Properties predicted by machine learning (not first-principles results).

BaIr2BAs in I4mm by ML-r2SCAN -> absorptive part ε_2 of the interband dielectric function averaged from 800 to 2500 nm 14.1
BaAg10Sr2 in Fmmm by ML-r2SCAN -> absorptive part ε_2 of the interband dielectric function averaged from 800 to 2500 nm 38.4
BaGaZr2N4 in Cmcm by ML-r2SCAN -> absorptive part ε_2 of the interband dielectric function averaged from 800 to 2500 nm 4.0
Sc3Ti7Zn8Mo7Rh7 in P-3 by ML-r2SCAN -> absorptive part ε_2 of the interband dielectric function averaged from 800 to 2500 nm 50.9
Sr2ScNi7As3 in I-4m2 by ML-r2SCAN -> absorptive part ε_2 of the interband dielectric function averaged from 800 to 2500 nm 33.7
Nb2FeNi7Rh6 in R3m by ML-r2SCAN -> absorptive part ε_2 of the interband dielectric function averaged from 800 to 2500 nm 62.4
NiPt2Cu in P4/mmm by ML-r2SCAN -> absorptive part ε_2 of the interband dielectric function averaged from 800 to 2500 nm 48.0
Fe3P3Ir2Pt in F-43m by ML-r2SCAN -> absorptive part ε_2 of the interband dielectric function averaged from 800 to 2500 nm 37.5
Ba2LaAl10Bi4Pd12 in Immm by ML-r2SCAN -> absorptive part ε_2 of the interband dielectric function averaged from 800 to 2500 nm 36.8
Hf2Pd9Ga in P4/mmm by ML-r2SCAN -> absorptive part ε_2 of the interband dielectric function averaged from 800 to 2500 nm 20.3
Pu3Si in I4/mmm by ML-r2SCAN -> absorptive part ε_2 of the interband dielectric function averaged from 800 to 2500 nm 51.3
Ca6P2NS in Fm-3m by ML-r²SCAN+rVV10 -> absorptive part ε_2 of the interband dielectric function averaged from 800 to 2500 nm 2.5
Ba2PdAu3Sn4 in P-4m2 by ML-r2SCAN -> absorptive part ε_2 of the interband dielectric function averaged from 800 to 2500 nm 27.8
Gd3V11B11Ir in C2/m by ML-r2SCAN -> absorptive part ε_2 of the interband dielectric function averaged from 800 to 2500 nm 38.3
MnIrMoPt in F-43m by ML-r2SCAN -> absorptive part ε_2 of the interband dielectric function averaged from 800 to 2500 nm 44.5
Zr2Ru12Si7 in P-6 by ML-r2SCAN -> absorptive part ε_2 of the interband dielectric function averaged from 800 to 2500 nm 48.9
Au9In2Bi in P6/mmm by ML-r2SCAN -> absorptive part ε_2 of the interband dielectric function averaged from 800 to 2500 nm 56.6
Sr8Ca5AgSn5 in Cmc21 by ML-r2SCAN -> absorptive part ε_2 of the interband dielectric function averaged from 800 to 2500 nm 14.0
Nb2PdZn in Pmmm by ML-r2SCAN -> absorptive part ε_2 of the interband dielectric function averaged from 800 to 2500 nm 38.8
ZnCd3Sn3Te5Se3 in I4/mmm by ML-r²SCAN+rVV10 -> absorptive part ε_2 of the interband dielectric function averaged from 800 to 2500 nm 7.0
YAg6O8Cl in Fm-3m by ML-r2SCAN -> absorptive part ε_2 of the interband dielectric function averaged from 800 to 2500 nm 6.2
LaAg4In in C2/m by ML-r2SCAN -> absorptive part ε_2 of the interband dielectric function averaged from 800 to 2500 nm 46.1
Bi2Sn5Te8 in P-3m1 by ML-r²SCAN+rVV10 -> absorptive part ε_2 of the interband dielectric function averaged from 800 to 2500 nm 37.9
YGaAl2 in P4/mmm by ML-r2SCAN -> absorptive part ε_2 of the interband dielectric function averaged from 800 to 2500 nm 16.6
Nb2SbRh9 in P4/mmm by ML-r2SCAN -> absorptive part ε_2 of the interband dielectric function averaged from 800 to 2500 nm 43.7
Mg8Ti6Al13As2 in R3m by ML-r2SCAN -> absorptive part ε_2 of the interband dielectric function averaged from 800 to 2500 nm 47.2
LaYU21Co14Ru7 in R3m by ML-r2SCAN -> absorptive part ε_2 of the interband dielectric function averaged from 800 to 2500 nm 62.5
LaRh2PdB in P4/mmm by ML-r2SCAN -> absorptive part ε_2 of the interband dielectric function averaged from 800 to 2500 nm 16.4
TcPtAl2 in P4/mmm by ML-r2SCAN -> absorptive part ε_2 of the interband dielectric function averaged from 800 to 2500 nm 16.9
TiW4Te6 in Cmmm by ML-r2SCAN -> absorptive part ε_2 of the interband dielectric function averaged from 800 to 2500 nm 9.9
ordered ScAs0.75P0.25 in Cmmm by ML-r2SCAN -> absorptive part ε_2 of the interband dielectric function averaged from 800 to 2500 nm 8.3
Ag3Sb4Te8Rh6 in I4/mmm by ML-r2SCAN -> absorptive part ε_2 of the interband dielectric function averaged from 800 to 2500 nm 20.7